Estimates for ideal, clean interfaces

surrogate r²SCAN+rVV10 run on I4/mmm TiH2(101) on I4/mcm Pt3Ge(101) finished: work of separation = 2.6 J m-2
surrogate r²SCAN+rVV10 run on film of bcc V(111) on cubic ScAl3(111) finished: work of separation = 3.3 J m-2
surrogate r²SCAN+rVV10 run on film of tetragonal TiAl(110) on marcasite-type CuSe2(010) finished: work of separation = 2.6 J m-2
surrogate r²SCAN+rVV10 run on Pm-3m ZrIr3(111) on Pm-3m YPd3(111) finished: work of separation = 4.4 J m-2
surrogate r²SCAN+rVV10 run on film of L12 HfIr3(111) on hexagonal NiAs(10-10) finished: work of separation = 3.3 J m-2
surrogate r²SCAN+rVV10 run on film of cubic PtAl(110) on fcc Au(111) finished: work of separation = 2.6 J m-2
surrogate r²SCAN+rVV10 run on film of B2 ErMg(110) on orthorhombic KO(111) (remark: this method failed a lab check: work of separation) finished: work of separation = 0.6 J m-2
surrogate r²SCAN+rVV10 run on film of hexagonal NdGa2(0001) on wurtzite-derived Zn2PN3(100) (remark: this method failed a lab check: work of separation) finished: work of separation = 2.2 J m-2
surrogate r²SCAN+rVV10 run on P63/mmc Co(0001) on Fd-3m YIr2(111) finished: work of separation = 3.3 J m-2
surrogate r²SCAN+rVV10 run on film of wurtz-kesterite Ag2ZnSiS4(010) on hexagonal ZnS(10-10) finished: work of separation = 0.6 J m-2
surrogate r²SCAN+rVV10 run on R-3m B13C2(01-12) on P63/mmc K3As(10-10) (remark: this method failed a lab check: work of separation) finished: work of separation = 0.9 J m-2
surrogate r²SCAN+rVV10 run on film of cubic Sc4C3(110) on pyrochlore Lu2Sn2O7(110) finished: work of separation = 3 J m-2
surrogate r²SCAN+rVV10 run on film of tetragonal Nb4O5(100) on hcp Os(0001) finished: work of separation = 4.3 J m-2
surrogate r²SCAN+rVV10 run on film of cubic TiNiSn(100) on PbFCl-type BaHCl(101) finished: work of separation = 1.3 J m-2
surrogate r²SCAN+rVV10 run on film of hexagonal Hf(0001) on hexagonal Hf5Al3N(0001) finished: work of separation = 4.2 J m-2
surrogate r²SCAN+rVV10 run on film of orthorhombic Ir2Si(010) on orthorhombic Cu3Ge(100) finished: work of separation = 3.3 J m-2
surrogate r²SCAN+rVV10 run on TiAl(101) in contact with LiGaO2(010) (remark: this method failed a lab check: a work of adhesion's change between two substrates) finished: work of separation = 2.3 J m-2
surrogate r²SCAN+rVV10 run on film of bcc Nb(100) on monoclinic BiO2(11-1) (remark: this method failed a lab check: work of separation) finished: work of separation = 5.3 J m-2
surrogate r²SCAN+rVV10 run on P63/mcm Zr5Al3C(10-10) on Pnma Co2Si(101) finished: work of separation = 4.3 J m-2
surrogate r²SCAN+rVV10 run on film of orthorhombic Sb2Se3(100) on orthorhombic CoAsS(120) finished: work of separation = 0.6 J m-2
surrogate r²SCAN+rVV10 run on film of tetragonal CoSn2(101) on trigonal SrMg2N2(0001) (remark: this method failed a lab check: work of separation) finished: work of separation = 0.9 J m-2
surrogate r²SCAN+rVV10 run on film of cubic BaS(100) on rhombohedral NaScO2(0001) finished: work of separation = 0.6 J m-2
surrogate r²SCAN+rVV10 run on film of cubic Ir3Ge7(100) on orthorhombic PtGeSe(010) (remark: this method failed a lab check: work of separation) finished: work of separation = 1.4 J m-2
surrogate r²SCAN+rVV10 run on film of bcc V(100) on rhombohedral KLaO2(10-14) (remark: this method failed a lab check: work of separation) finished: work of separation = 0.9 J m-2